Estimates, from a fitted model

# ML-estimated formation enthalpy [eV/at.]; ML-estimated average volume per atom [Å³/atom]; ML-estimated Debye characteristic temperature [K]
Gd0.75La0.25CoO2.968: -2.61 10.87 481
GdMg4Ga8: -0.31 19.05 317
Rb4NiO3: -1.31 23.2 184
AuIO4: -0.21 15.13 208
Cs5Sc3F14: -3.74 19.67 226
K2C6 (P2_1/c, No. 14): 0.11 18.62 277
ZrSb: -0.90 23.9 300
LuPt: -1.18 20.1 207
Y11MnPd10: -0.78 21.5 238
Ag8GeO6: -0.51 15.07 196
Li2.9Na0.1As (P6_3/mmc, No. 194): -0.76 16.53 460
K2AgO2: -1.04 19.04 268
Fe2Ge: -0.08 12.34 362
H2IBr: -0.20 26.2 112
GaO2: -1.75 10.30 580
Si3Ge4Te2N8: -0.52 14.24 489
CaCo(CO3)2: -2.01 10.60 529
ZrAg2: -0.12 18.51 268
YCr2Si2 (I4/mmm, No. 139): -0.51 16.32 456
TlAg2Se2: -0.18 24.0 133
K12Sb2Te3S8: -1.15 33.6 177
Cd9Ag6Sb8: -0.07 23.8 160
PdFe2: -0.07 13.32 347
Sb2N: 0.22 21.6 242
Na15Sb4: -0.47 29.3 248
Sr2Sb2O5: -2.31 17.95 280
SrAl (C2/m, No. 12): -0.24 31.6 270
TlO3: -0.38 13.35 235
Rb4HgBr6: -1.64 36.8 112
Cl2Se3: -0.25 28.5 141
Ca2Rh: -0.32 26.7 229
NiV5: -0.10 13.23 419